Estimated by a model fitted to DFT

rhombohedral Bi(0001) on a hexagonal K3Sb(0001) substrate / ML-estimated r2SCAN+rVV10 (remark: this method failed a lab check: work of separation) / work of separation: 0.39 J/m2
La(111)/C54-type TiSi2(111) stack / ML-estimated r2SCAN+rVV10 (remark: this method has passed no lab check, and failed one on pairs that react) / work of separation: 2.62 J/m2